A fitted model's guesses for real and hypothetical materials (not simulated directly):

With ML-r²SCAN+rVV10, we obtain for a-Sn34Ti36S11Se19 (remark: a learned potential made the glass) a mass density of 5.43 g/cm³.
Calculations on amorphous Zn62Sn38 oxide with ML-r²SCAN+rVV10 (remark: a learned potential made the glass) yield a mass density of 6.14 g/cm³.